compound	symmetry	functional	result
cubic Er$_2$Mo$_3$O$_{12}$	Ia-3d	ML-PBE0	static permittivity 7.5
orthorhombic SrIrAl$_4$	Pmma	ML-r²SCAN	bulk modulus 70 GPa
orthorhombic LiWMgAl$_2$Si$_2$	Cmmm	ML-r²SCAN	energy of formation -0.12 eV/atom
FeBiAs	P21/c	ML-r²SCAN	energy of formation 0.09 eV/atom